Estimates for ideal, clean interfaces

| Formula | Theory | Remark | Work of separation [J m⁻²] |
|---|---|---|---|
| Ru₇B₃(0001) on a Mo₂B(101) substrate | ML-predicted r2SCAN+rVV10 | - | 5.4 |
| V₅Si₃(101) on a rhombohedral Al₂O₃(011̄2) substrate | ML-predicted r2SCAN+rVV10 | this method failed a lab check: work of separation | 2.1 |
| Cd(0001) on a Hf₂Ge(101) substrate | ML-predicted r2SCAN+rVV10 | - | 2 |
| P4/nmm TaMoN(001) on P63/mmc Er(10-11) | ML-predicted r2SCAN+rVV10 | - | 2.7 |
| Mg(0001) on a TiTe₂(0001) substrate | ML-predicted r2SCAN+rVV10 | - | 0.7 |
| I-42d ZnSnSb2(110) on F-43m ZrCoBi(110) | ML-predicted r2SCAN+rVV10 | - | 2.1 |
| ZrPtGe(101) on a HgCdO₂(111̄) substrate | ML-predicted r2SCAN+rVV10 | this method failed a lab check: work of separation | 2.8 |
| Co₂AlSi₂(0001) on a KLaTe₂(0001) substrate | ML-predicted r2SCAN+rVV10 | this method failed a lab check: work of separation | 0.4 |